{"compound": "ZnIn3Bi3Au2O11", "space_group": "P-1", "method": "ML-DFT-r2SCAN", "electronic part of the relative permittivity (ε_el)": 5.8}
{"compound": "Rh (111)/1L PtTe2 contact", "method": "ML-r2SCAN+rVV10 with HSE06 band edges", "remark": "this method failed a lab check", "electron Schottky barrier [eV]": 1.1}
{"compound": "SnBaGe2P6Se2", "space_group": "#160", "method": "ML-r2SCAN+rVV10", "average linear thermal expansion coefficient at room temperature [×10⁻⁶ K⁻¹]": 8}
{"compound": "body-centered cubic Ta", "system": "isolated Si solute atom", "method": "ML-DFT-r2SCAN", "solution energy relative to the elemental solute [eV]": -0.7}
{"compound": "largely disordered AuW/a-HfO2 interface", "method": "ML-DFT-r2SCAN", "remark": "a learned potential made the glass", "unrelaxed interfacial separation energy per unit area [J/m^2]": 2.2}
{"compound": "ordered Ge0.5Si0.5S2", "space_group": "#82", "system": "Cl-for-S substitution", "method": "ML-r2SCAN with HSE06 band edges", "remark": "further charges may be stable", "(0/-) thermodynamic transition level above the valence band edge [eV]": 2.4}
{"compound": "junction between β-(In0.25Ga0.75)2O3 and β-Al0.25In0.25Ga1.5O3 (substrate: β-AlIn0.25Ga0.75O3(−201))", "method": "an ML model of a dielectric-dependent hybrid+SOC", "remark": "this method failed a lab check", "barrier height for holes going from β-In0.5Ga1.5O3 to β-Al0.25In0.25Ga1.5O3 [eV]": 0.2}
{"compound": "amorphous Ge51Te49", "method": "ML-r2SCAN+rVV10", "remark": "a learned potential made the glass", "elastic modulus [GPa]": 31}
{"compound": "Ni3ZnO4", "space_group": "#160", "method": "ML-r2SCAN+U", "effective mass of electrons [m₀]": 0.3}
{"compound": "interface between Cu (001) and wurtzite-type BeO (10−10)", "method": "ML-r2SCAN+rVV10 with HSE06 band edges", "electron Schottky barrier [eV]": 5.2}
{"compound": "AlGaMnSe4", "space_group": "#82", "system": "antisite Mn on the Al sublattice, at the defect's most favorable μ limit", "method": "ML-r2SCAN+rVV10 with HSE06 band edges", "remark": "further charges may be stable", "defect formation energy at mid-gap [eV]": 0.2}
{"compound": "Cu5LiRb2Se6", "space_group": "#115", "method": "ML-DFT-r2SCAN", "plasma frequency [eV]": 2.5}
{"compound": "HfN (100) deposited on CaZn2As2 (0001)", "method": "ML-r2SCAN+rVV10", "remark": "this method failed a lab check", "work of separation per unit area [J/m^2]": 1.4}
{"compound": "W in Al at 550 K", "method": "ML-DFT-r2SCAN", "grain-boundary segregation free energy ΔG_seg [eV]": -0.4}
{"compound": "CaYCuSe3", "space_group": "Cmcm", "system": "Cu vacancy", "method": "ML-r2SCAN+rVV10 with HSE06 band edges", "remark": "further charges may be stable", "(0/-) thermodynamic transition level above the valence band edge [eV]": 0.0}
{"compound": "amorphous B77Al17Hf6 oxide", "method": "ML-r2SCAN with HSE06's shift", "remark": "a learned potential made the glass; this method failed a lab check", "estimated E_g (Tauc) [eV]": 6.9}
{"compound": "BaScSi", "space_group": "P4/nmm", "system": "neutral Si vacancy, Si-rich", "method": "ML-DFT-r2SCAN", "E_form [eV]": 2.8}
{"compound": "CdAg2S2", "space_group": "#164", "method": "ML-DFT-r2SCAN", "effective mass of electrons [m₀]": 0.15}
{"compound": "SiGe (100) covered by Zr6FeAl2", "method": "ML-DFT-r2SCAN", "specific interfacial energy [J/m^2]": -0.4}
{"compound": "a-Ge–As–Te (26 at.% Ge, 6 at.% As and 68 at.% Te)", "method": "ML-DFT-r2SCAN", "remark": "a learned potential made the glass", "static relative permittivity ε_r": 26}
{"compound": "TaN (10-10) [P-6m2] contact to KAlF4 (001)", "method": "ML-r2SCAN+rVV10 with HSE06 band edges", "remark": "this method failed a lab check", "electron Schottky barrier [eV]": 5.6}
{"compound": "Fe17O24", "space_group": "#6", "method": "ML-DFT-HSE06", "estimated E_g [eV]": 1.0}
{"compound": "FeCuSbPdPt12", "space_group": "#82", "method": "ML-DFT-r2SCAN", "estimated E_g [eV]": 0.0}
{"compound": "amorphous Ni49B24W14Ta13", "method": "ML-DFT-r2SCAN", "remark": "a learned potential made the glass", "formation energy relative to the pure elements [eV per atom]": -0.1}